# Values estimated by a neural network for real and hypothetical materials

ML-DFT (r2SCAN) run on La2OSeF2 (space group P63/m) (remark: without LO-TO splitting) finished: highest Γ-point phonon frequency = 463 cm-1
ML-hybrid DFT (HSE06) run on amorphous S29Ge13Te58 (remark: a learned potential made the glass) finished: predicted band gap excluding tail states = 1.53 eV
ML-r2SCAN with HSE06 band edges run on KHfS2F (space group P21/m), Sr_{K} defect (remark: further charges may be stable) finished: (+1/0) defect level above the top of the valence band = 2.67 eV
ML-DFT (r2SCAN) run on strontium pyrovanadate (Sr2V2O7) (space group Cmc21) finished: high-frequency dielectric constant ε∞ (r2SCAN) = 4.73
ML-r2SCAN+rVV10 with HSE06 band edges run on film of BiTaO4(100) on SnO2(101) finished: valence band offset (BiTaO4 relative to SnO2) = 0.31 eV
ML-DFT (r2SCAN) run on cobalt(III) oxide (Co2O3) (space group Immm), (001) surface plane finished: ionisation energy = 6.12 eV
ML-r2SCAN+rVV10 with HSE06 band edges run on Pt3Sn(111) bonded to thortveitite-structured Y2Si2O7(110) finished: n-SBH = 3.16 eV
an ML model of the study of adsorption in HSE06 (starting from r2SCAN's structures) run on (010) NaHf3N4 surface (space group Cmmm) finished: ΔE_ads(CO) at the HSE06 level = -1.05 eV
ML-DFT (r2SCAN) run on OSnSe (space group P213), evaluated at temperature T = 300 K finished: isotopically pure κph = 2.88 W m-1 K-1
ML-r2SCAN+U run on PbMn2F6 (space group Pmn21) finished: hole effective mass mh* = 12.8 m0
ML-DFT (r2SCAN) run on Ba2ThTi5TeO17 (space group Amm2) finished: B0 = 135 GPa
ML-DFT (r2SCAN) run on InAlAs2(001) covered by BePd finished: interfacial energy = 0.82 J m⁻²
ML-hybrid DFT (HSE06) run on SmRe2Bi3PtO14 (space group P1) (remark: 4f levels left out) finished: predicted band gap = 1.77 eV
ML-DFT (r2SCAN) run on Ti2B3Ga2Si2 (space group P3m1) finished: ΔHf = -0.44 eV atom⁻¹
ML-r2SCAN+rVV10 run on amorphous S80Zn13Ge7 (remark: a learned potential made the glass) finished: density (d) = 2.50 g/cm^3
ML-r2SCAN+rVV10 run on CsTlAl2F8 (space group R-3) finished: average electron effective mass = 0.97 m0
ML-r2SCAN+rVV10 run on B10H8Cl2Cu2P2 (space group P21/c) finished: average electron effective mass = 2.03 m0
ML-DFT (r2SCAN) run on amorphous SiO2-Y2O3-La2O3 (molar ratio 62.1:24.1:13.8) (remark: a learned potential made the glass) finished: ΔEf = -3.43 eV atom⁻¹
ML-DFT (r2SCAN) run on AuGeNbO5 (space group R-3m) (remark: without LO-TO splitting) finished: highest Γ-point phonon frequency = 897 cm-1
ML-r2SCAN+rVV10 run on amorphous SnO2-Al2O3-In2O3-Ga2O3 (molar ratio 70.1:17.5:6.5:5.8) (remark: a learned potential made the glass) finished: energy of formation = -2.12 eV atom⁻¹
ML-r2SCAN+rVV10 run on amorphous Al14Se86 (remark: a learned potential made the glass) finished: modulus of elasticity in tension = 15.1 GPa
ML-DFT (r2SCAN) run on zinc metasilicate (ZnSiO3) (space group R3c) finished: static dielectric constant ε0 = 17.1
ML-r2SCAN+rVV10 run on ML PtSe2/HfSiS finished: work per unit area to rigidly separate the interface = 0.30 J m⁻²
ML-r2SCAN+rVV10 with HSE06 band edges run on NiSb(0001)/orthorhombic perovskite BaTiO3(100) interface (remark: this method failed a lab check) finished: n-SBH = 0.35 eV
ML-DFT (r2SCAN) run on (211) La4PdAg surface (space group P4/mcc) finished: hydrogen adsorption energy calculated with the r²SCAN functional = -0.97 eV
ML-DFT (r2SCAN) run on (100) La3Th3PaO13 surface (space group C2/m), from the bulk band edges finished: ionisation energy = 4.46 eV
ML-DFT (r2SCAN) run on TaMn2Ge4Te6 (space group C2/m) (remark: without LO-TO splitting) finished: highest Γ-point phonon frequency = 213 cm-1
ML-DFT (r2SCAN) run on SrHf4N6 (space group Cmcm) finished: predicted band gap = 0.90 eV
ML-r2SCAN with HSE06 band edges run on Cu2ZnGeS4 (space group Pmn21), Ga on Ge's site (remark: further charges may be stable) finished: (0/−1) defect level above the top of the valence band = 0.08 eV
ML-hybrid DFT (HSE06) run on MgMnN2 (space group I41/amd), Nb_{Mn} defect (remark: further charges may be stable) finished: (+1/0) defect level above the top of the valence band = 0.96 eV
ML-DFT-PBEsol run on Mn6Ga6AlSi5 (space group P4mm) finished: ΔHf = -0.32 eV atom⁻¹
ML-DFT (r2SCAN) run on Ca3USc2P6 (space group C2/m), Sc and Ca on each other's sites, charge: 0 finished: antisite pair formation energy (nearby sites) = 0.64 eV